Properties predicted by machine learning (not first-principles results)

| compound | space group | theory | hole mass [m_0] |
|---|---|---|---|
| RbTi2Cr2F11 | I4/mmm | ML-r²SCAN+U | 10 |
| NiAlTmO4 | Imma | ML-r²SCAN+U | 1.8 |
| AgMg2AlS4 | Pmn2_1 | ML-r²SCAN | 2.6 |
| CsKNp2O7 | P4/mmm | ML-r²SCAN | 11 |